Machine-learning estimates, not calculations

[ML-DFT-r2SCAN] bixbyite Y2O3 (#206), Co_i diffusion, q=-1: migration barrier = 1.13 eV
[surrogate DFT-r2SCAN] 4H-SiC (#186), diffusion of Si-site vanadium via Si vacancies, q=0: migration barrier = 5.08 eV
[estimated DFT-r2SCAN] tetragonal SrTiO3 (#140), As_i diffusion, q=+5: migration barrier = 1.56 eV
[ML-predicted DFT-r2SCAN] fluorite-type CaF2 (#225), As_i diffusion, q=+1: migration barrier = 1.18 eV
[ML-predicted DFT-r2SCAN] InP (F-43m), C migration by the vacancy mechanism, zinc-blende, on P's site, paired with a vacancy of P, charge -2: migration barrier = 2.08 eV
[estimated DFT-r2SCAN] bixbyite Sc2O3 (#206), As_i diffusion, q=-1: migration barrier = 1.17 eV
[estimated DFT-r2SCAN] ZnSe (F-43m), C migration by the vacancy mechanism, zinc-blende, on Zn's site, paired with a vacancy of Zn, charge 0: migration barrier = 2.16 eV
[ML-DFT-r2SCAN] rhombohedral LaAlO3 (#167), Ta_i diffusion, q=+5: migration barrier = 3.16 eV
[estimated DFT-r2SCAN] bulk 2H-WS2 (#194), P_i diffusion, q=+1: migration barrier = 0.87 eV
[ML-DFT-r2SCAN] rutile GeO2 (#136), Sb_i diffusion, q=+5: migration barrier = 2.08 eV
[ML-DFT-r2SCAN] zircon-type ZrSiO4 (#141), I_i diffusion, q=+1: migration barrier = 0.29 eV
[surrogate DFT-HSE06] polar orthorhombic HfO2 (#29), diffusion of O-site N via O vacancies, q=0: migration barrier = 2.36 eV